Within ML-r2SCAN, FrVO2F2 [P21/m] is found to have an E_CB2 − E_CB1 of 0.05 eV.
Within ML-r2SCAN, Ce6Pt6Sb17 [I-43m] is found to have an atomization energy per atom of 4.37 eV atom⁻¹.
Within ML-r2SCAN, YPaN2Te [I4mm] is found to have a max. longitudinal piezo voltage constant g of 47 mV m/N.
YVO4 [F-43c] was studied in ML-r2SCAN, where its κ_L,min equals 1.19 W m⁻¹ K⁻¹.
Within ML-r2SCAN+rVV10, AgCa8Se3 [R-3m] is found to have a resistivity–mean free path product (ρλ) of 46.9 ×10⁻¹⁶ Ω m².
Within ML-r2SCAN+U, NiK6Si2O8 [P-1] is found to have a vibrational Helmholtz free energy at 1000 K of -272 meV per atom.
NbNiPtSc [P4mm] was studied in ML-r2SCAN, where its D(E_F) equals 0.72 per eV per atom.
Within ML-r2SCAN, AlZnZr4O2 [Fm-3m] is found to have a volume-normalized absorption cross section of a small nanosphere in water (700–1350 nm) of 4.89 μm²/μm³.
Within ML-r2SCAN+rVV10, LiGeN3 [R-3] is found to have a DOS effective mass m*_DOS (holes) of 5.2 mₑ.
Within ML-r2SCAN, MgSrH4 [Cmc21] (T = 300 K) is found to have a lattice thermal conductivity of 3.11 W m⁻¹ K⁻¹.
Within ML-r2SCAN, Zr3Si8Rh6W9 [Pnma] is found to have an A^U of 0.124.
Within ML-r2SCAN+rVV10 with HSE06 band edges, substitutional Ni on the Sb site in Ba5Sb4 [Cmce] (remark: further charges may be stable) is found to have an E_c − ε(+/0) of 0.57 eV.
Within ML-r2SCAN, Hf4Ca4O11 [Pm] is found to have a position of the strongest infrared absorption band of 305 cm-1.
Within ML-r2SCAN, Mn2W4C [Fd-3m] is found to have a CIE L* of 80.2.
Within ML-r2SCAN with HSE06's shift, a-In2O3–GeO2–ZrO2 (42.9 mol% In2O3, 40 mol% GeO2, 17.1 mol% ZrO2) (remark: a learned potential made the glass; this method failed a lab check) is found to have a refractive index n at λ = 633 nm of 2.014.
Within ML-r2SCAN+rVV10, Sn(100)/La-terminated La2SiO5(010) is found to have an interfacial spacing d of 2.41 Å.